Task: estimate the ML-r²SCAN+rVV10 with HSE06 band edges result for a F dopant on a Se site (FSe) in LaSe2 (space group P21/c, No. 14) (remark: further charges may be stable).
Answer: E_CBM - E(0/+) 0.21 eV

Q: What does ML-r²SCAN+rVV10 with HSE06 band edges give for Re on Mo's site in MoSeS (space group R3m) (remark: further charges may be stable)?
A: The E_CBM - E(0/+) is 0.30 eV.

Q: What does ML-r²SCAN with HSE06 band edges give for an Al dopant on a Zn site (AlZn) in NaPZn (space group P4/nmm, No. 129) (remark: further charges may be stable)?
A: The E_CBM - E(0/+) is 0.01 eV.

Q: What does ML-DFT-HSE06 give for a Zr dopant on a Sc site (ZrSc) in LaO3Sc (space group Pnma, No. 62) (remark: further charges may be stable)?
A: The E_CBM - E(0/+) is 0.48 eV.

Q: What does ML-DFT-HSE06 give for Cr on Ga's site in CaGa2O4 (space group Fd-3m) (remark: further charges may be stable)?
A: The E_CBM - E(0/+) is 2.70 eV.

Q: What does ML-DFT-HSE06 give for a H dopant on a S site (HS) in GaS (space group P-6m2, No. 187) (remark: further charges may be stable)?
A: The E_CBM - E(0/+) is 1.50 eV.

Q: What does ML-r²SCAN+rVV10 with HSE06 band edges give for an O dopant on a Se site (OSe) in BiSe2 (space group C2/m, No. 12) (remark: further charges may be stable)?
A: The E_CBM - E(0/+) is 1.00 eV.

Q: What does ML-DD-RSH-CAM give for F on Te's site in GaTe (space group P63/mmc) (remark: further charges may be stable)?
A: The E_CBM - E(0/+) is 0.79 eV.

Q: What does ML-DD-RSH-CAM give for Tm on Au's site in K5AuSb2 (space group P63/mmc) (remark: further charges may be stable; 4f levels left out)?
A: The E_CBM - E(0/+) is 0.74 eV.

Q: What does ML-r²SCAN with HSE06 band edges give for Mn on Y's site in YPO4 (space group I41/amd) (remark: further charges may be stable)?
A: The E_CBM - E(0/+) is 7.57 eV.

Task: estimate the ML-r²SCAN with HSE06 band edges result for a Ga-on-Ca antisite (GaCa) in CaGa2Te4 (space group Cccm, No. 66) (remark: further charges may be stable).
Answer: E_CBM - E(0/+) 0.65 eV

Q: What does ML-DFT-HSE06 give for Zr on Hg's site in MgHg3Te4 (space group P-43m) (remark: further charges may be stable)?
A: The E_CBM - E(0/+) is 0.00 eV.